Values estimated by a neural network for real and hypothetical materials (not first-principles results).

We ran ML-r2SCAN on HfAg [P4/nmm] and found that its bulk resistivity at room temperature is 14.4 μΩ cm.
When Ti2N [P-3m1] is calculated with ML-r2SCAN, the bulk resistivity at room temperature is 38.3 μΩ cm.
When Zr3Al2O [P4/mbm] is calculated with ML-PBEsol, the bulk resistivity at room temperature is 85 μΩ cm.
When Mn2Co2SiNiB8 [Immm] is calculated with ML-PBEsol, the bulk resistivity at room temperature is 27.6 μΩ cm.
We ran ML-r2SCAN on YThN2 [P4/mmm] and found that its bulk resistivity at room temperature is 14.3 μΩ cm.
When Pd3Sn2Se2 [R-3m] is calculated with ML-r2SCAN, the bulk resistivity at room temperature is 61 μΩ cm.
We ran ML-PBEsol on Ag3IrCl8 [C222] and found that its bulk resistivity at room temperature is 104 μΩ cm.
We ran ML-PBEsol + SOC on BaRu2 [Fd-3m] and found that its bulk resistivity at room temperature is 80 μΩ cm.